A fitted model's guesses for possibly hypothetical materials (not calculations).

1. amorphous SiO2/HfO2 interface modified by an oxide layer of 75 at.% Zr and 25 at.% Ca on a cation basis: ML-r²SCAN (remark: a learned potential made the glass; this method failed a lab check; the HfO2 is largely crystalline) ΔVt -0.30 V
2. amorphous SiO2/HfO2 interface modified by an oxide layer of 75 at.% Dy and 25 at.% Ta on a cation basis: ML-r²SCAN (remark: a learned potential made the glass; this method failed a lab check; the HfO2 is largely crystalline) ΔVt -0.27 V
3. amorphous SiO2/HfO2 interface modified by an oxide layer of 75 at.% U and 25 at.% Cs on a cation basis: ML-r²SCAN (remark: a learned potential made the glass; this method failed a lab check; the HfO2 is largely crystalline) ΔVt -0.55 V
4. amorphous SiO2/HfO2 interface modified by an oxide layer of 75 at.% Y and 25 at.% Ce on a cation basis: ML-r²SCAN (remark: a learned potential made the glass; this method failed a lab check; the HfO2 is largely crystalline) ΔVt -0.44 V
5. amorphous SiO2/HfO2 interface modified by an oxide layer of 50 at.% Nb and 50 at.% Ta on a cation basis: ML-r²SCAN (remark: a learned potential made the glass; this method failed a lab check; the HfO2 is largely crystalline) ΔVt -0.22 V
6. amorphous SiO2/HfO2 interface modified by an oxide layer of 75 at.% Cs and 25 at.% Ce on a cation basis: ML-r²SCAN (remark: a learned potential made the glass; this method failed a lab check; the HfO2 is largely crystalline) ΔVt -1.64 V
7. amorphous SiO2/HfO2 with an oxide layer of 50% Be and 50% Ti: ML-r²SCAN (remark: a learned potential made the glass; this method failed a lab check; the HfO2 is largely crystalline) ΔVt 0.03 V
8. amorphous SiO2/HfO2 with an oxide layer of Rb: ML-r²SCAN (remark: a learned potential made the glass; this method failed a lab check; the HfO2 is largely crystalline) ΔVt -2.19 V